| compound | symmetry | functional | result |
|---|---|---|---|
| TlSc3(BO3)4 | R32 | ML-r2SCAN+rVV10, averaged at 300 K | mean hole effective mass m$_{h}$* 4.1 mₑ |
| Ca$_{2}$CoO$_{3}$(SO$_{4}$) | Pbcm, No. 57 | ML-r2SCAN+U+rVV10 | m$_{h}$ 5.2 mₑ |
| CdC$_{4}$N$_{2}$H$_{4}$Cl$_{2}$ | P31m, No. 157 | ML-r2SCAN+rVV10 | m$_{h}$ 2.15 mₑ |
| LiSrAlF6 | P42nm | ML-r2SCAN+U | m$_{h}$ 7.0 mₑ |
| NZP-type KHf$_{2}$(PO$_{4}$)$_{3}$ | - | ML-r²SCAN | m$_{h}$ 2.81 mₑ |
| Rb$_{6}$Be$_{2}$Ni$_{8}$S$_{9}$O$_{40}$ | R$\bar{3}$m, No. 166 | ML-r2SCAN+U | m$_{h}$ 10.6 mₑ |
| Na$_{2}$Cu$_{5}$Ge$_{4}$O$_{14}$ | P$\bar{1}$, No. 2 | ML-r²SCAN | m$_{h}$ 9.9 mₑ |
| RuInGa$_{2}$ | P4$_{2}$nm, No. 102 | ML-r2SCAN+rVV10 | m$_{h}$ 0.41 mₑ |
| C9H6Mn2Cl3N7 | P21 | ML-r2SCAN+rVV10 | m$_{h}$ 17.6 mₑ |
| FrCuPS3 | P21/c | ML-r²SCAN | m$_{h}$ 3.8 mₑ |
| Na$_{2}$Al$_{2}$ZnF$_{10}$ | P2$_{1}$, No. 4 | ML-r²SCAN | m$_{h}$ 13.7 mₑ |
| Se9H10ClNO2 | P-1 | ML-r2SCAN+rVV10 | m$_{h}$ 3.6 mₑ |
| Li2SeO4·F2O | P21 | ML-r²SCAN | m$_{h}$ 22.6 mₑ |
| LiCaSnCl5 | P1 | ML-r2SCAN+rVV10 | m$_{h}$ 1.83 mₑ |
| Ga(SH)S | Pca2$_{1}$, No. 29 | ML-r2SCAN+rVV10 | m$_{h}$ 1.52 mₑ |
| Ag$_{2}$RbVSe$_{4}$ | C2/m, No. 12 | ML-r²SCAN | m$_{h}$ 0.82 mₑ |